Estimates for ideal, clean interfaces

{"formula": "cubic CoSi2 (110)/hexagonal Ru7B3 (11-20) interface", "xc": "surrogate r2SCAN+rVV10", "interface separation energy [J/m²]": 4.62}
{"formula": "R-3m Tl2O(0001) on Cmcm KCuO2(110)", "xc": "surrogate r2SCAN+rVV10", "interface separation energy [J/m²]": 0.29}
{"formula": "Cmcm ZrTe5(010) on P-3m1 La2O2Se(0001)", "xc": "surrogate r2SCAN+rVV10", "remark": "this method failed a lab check: work of separation", "interface separation energy [J/m²]": 0.34}
{"formula": "pyrite-type PtAs2 (100)/rhombohedral double perovskite Ba2BiSbO6 (01-12) interface", "xc": "surrogate r2SCAN+rVV10", "interface separation energy [J/m²]": 1.06}
{"formula": "face-centered cubic Ag (100)/orthorhombic SrZnO2 (100) interface", "xc": "surrogate r2SCAN+rVV10", "remark": "this method failed a lab check: work of separation", "interface separation energy [J/m²]": 0.7}
{"formula": "orthorhombic GaO2H (100)/cubic SnTe (111) interface", "xc": "surrogate r2SCAN+rVV10", "interface separation energy [J/m²]": 0.23}
{"formula": "I4/mmm Ca2ZnN2(001) on I41/a BaWO4(001)", "xc": "surrogate r2SCAN+rVV10", "interface separation energy [J/m²]": 0.6}
{"formula": "Im-3m Nb(110) on P-6m2 MoP(10-10)", "xc": "surrogate r2SCAN+rVV10", "interface separation energy [J/m²]": 4.62}